Crystal	Symmetry	System	Method	Result
Ga4La2O9	P31	-	ML-r²SCAN	effective mass of electrons 0.41 mₑ
Mg7Zr2	P-31m	(2-1-12) surface	ML-r²SCAN	surface energy 0.99 J m-2
MoZnNiO4F2	P1	-	ML-r2SCANh	static relative permittivity 11.9
cubic CsCl (110) grown on cubic SiC2N4 (100)	-	-	ML-r2SCAN+rVV10 with HSE06 band edges	valence-band offset (CsCl minus SiC2N4) -0.36 eV